# Approximate values from a learned model (not simulated directly)

With ML-DFT-r2SCAN, we obtain for SrLa3Ni8 [R3m] a volume of 16 Å³ per atom. Calculations on MgNb6O16 [P1] with ML-DFT-PBEsol yield a volume of 12 Å³ per atom.